Surrogate-model predictions

formula, space group, system, functional, result
zinc-blende ZnS, -, +1 state of the Ga interstitial, ML-r2SCAN, activation energy for migration 1 eV
WSe2, P63/mmc, "Si migration by the interstitial mechanism, bulk 2H, charge 0", ML-estimated r2SCAN, energy barrier for diffusion (excluding formation) 1.06 eV
NiSi2, -, "Cl_Ni–V_Ni pair, fluorite-type", surrogate r2SCAN, migration enthalpy 2.95 eV
ZnTe, F-43m, "Sr_Zn-V_Zn pair in the -2 charge state, zinc-blende", surrogate r2SCAN, activation energy for migration 1.66 eV
Nb, -, "Au(Nb) diffusing via V(Nb), bcc", ML-r2SCAN, migration energy 1.26 eV
CdTe, F-43m, "interstitial Re in the +2 charge state, zinc-blende", ML-HSE06, diffusion barrier 1 eV
ZrO2, P21/c, "Cl migration by the interstitial mechanism, monoclinic, charge +3", surrogate r2SCAN, migration energy 2.16 eV
SiC, -, "+2 state of Cr(C) diffusing via V(C), 4H", ML-predicted HSE06, migration barrier 5.43 eV
Rh, -, "Pd substituting Rh and migrating via a Rh vacancy, fcc", estimated r2SCAN, migration enthalpy 1.82 eV
SiGe, F-43m, "interstitial Fe atom [+2], ordered zinc-blende", ML-HSE06, migration barrier 0.79 eV
Y2O3, Ia-3, "migration of interstitial Si, bixbyite, charge +2", estimated r2SCAN, migration barrier 1.72 eV
bixbyite Sc2O3, -, +4 state of interstitially diffusing Hf, ML-predicted r2SCAN, migration barrier 2.26 eV
ZrSiO4, -, "interstitial Br with charge +1, zircon-type", estimated r2SCAN, energy barrier for diffusion (excluding formation) 0.31 eV
Y3Al5O12, Ia-3d, "C migration by the vacancy mechanism, garnet, on O's site, paired with a vacancy of O, charge -2", estimated r2SCAN, energy barrier for diffusion (excluding formation) 3.49 eV
InGaZnO4, P2/m, "interstitial Co in charge state +3, ordered crystalline", surrogate r2SCAN, migration energy 1.1 eV
zinc-blende BAs, -, La_i^+1, ML-r2SCAN, activation energy for migration 2 eV